Estimates for ideal, clean interfaces

[ML-predicted r²SCAN+rVV10] hexagonal Ti (10-10)/orthorhombic Cu2ZnSiS4 (110) interface (remark: this method failed a lab check: work of separation): work of separation = 2.45 J m⁻²
[ML-predicted r²SCAN+rVV10] R-3m MgB9N(0001) on Cmc21 Si2N2O(110): work of separation = 2.46 J m⁻²
[ML-predicted r²SCAN+rVV10] hexagonal NbGe2 (0001)/cubic PrPt2 (111) interface: work of separation = 3.11 J m⁻²
[ML-predicted r²SCAN+rVV10] hexagonal KSnAs (10-10)/tetragonal Ba2ZnN2 (001) interface: work of separation = 1 J m⁻²